Surrogate-model predictions

Im-3m Cs(110) on P63/mmc Tm(0001); ML-estimated r²SCAN+rVV10; work of separation: 0.67 J/m²